Surrogate-model predictions

* monoclinic HfO2, Lu_Hf-K_i pair: ML-predicted HSE06 complex binding energy with E_F at mid-gap 0.35 eV
* wurtzite GaN, K_i interstitial paired with an extra, interstitial N atom: ML-estimated HSE06 defect-pair binding energy for K_i(+1) + N_i(0) → K_i–N_i(+1) 0.45 eV
* 4H-SiC in P63mc, 1NN complex of a single I atom replacing C with P on the Si sublattice: ML-predicted HSE06 binding energy, neutral complex from neutral partners 1.76 eV
* Si-I, Cl_i interstitial paired with a Mn interstitial: surrogate HSE06 binding energy at E_F = the valence band's top 0.13 eV